Estimates for ideal, clean interfaces

surrogate r2SCAN+rVV10 run on Na (111)/Ag (100) finished: work of separation = 1.12 J/m²
surrogate r2SCAN+rVV10 run on BaMg2Sb2 (10-11)/CaO (100) finished: work of separation = 0.55 J/m²
surrogate r2SCAN+rVV10 run on LaP (100)/TiPtSn (100) finished: work of separation = 2.13 J/m²
surrogate r2SCAN+rVV10 run on Bi2Te2S (0001)/Bi2Al4O9 (001) finished: work of separation = 0.22 J/m²
surrogate r2SCAN+rVV10 run on Sb2Te (0001)/Pd4Se (001) finished: work of separation = 2.25 J/m²
surrogate r2SCAN+rVV10 run on K (110) in contact with MoSi-terminated Mo3Si (001) (remark: this method has passed no lab check, and failed one on pairs that react) finished: work of separation = 1.07 J/m²
surrogate r2SCAN+rVV10 run on cubic GeTe (111)/ZrS2 (0001) finished: work of separation = 0.31 J/m²
surrogate r2SCAN+rVV10 run on TbTe (100)/Cs2O (0001) (remark: this method failed a lab check: work of separation) finished: work of separation = 0.32 J/m²